Surrogate-model predictions

Within ML-estimated r2SCAN+rVV10, tungsten disilicide (001) [I4/mmm] on top of zirconium tritelluride (001) [P21/m] is found to have a separation work of 0.9 J m⁻².
P-3m1 TiSe2(0001) on R-3m RbHoO2(0001) was studied in ML-estimated r2SCAN+rVV10 (remark: this method failed a lab check: work of separation), where its separation work equals 0.4 J m⁻².